Predictions of a model fitted to DFT for known or invented materials:

formula & symmetry & functional & remark & result \\
\hline
a-Si₀.₇₁Ta₀.₂₃Sc₀.₀₆O₁.₅₁₆N₀.₃₇₉ & - & ML-HSE06 & a learned potential made the glass & predicted band gap (tail states included) 3.76 eV \\
Dy3Sc2Ga3O12 & P21 & ML-r2SCAN & - & average linear thermal expansion coefficient at 300 K 6.8 ppm/K \\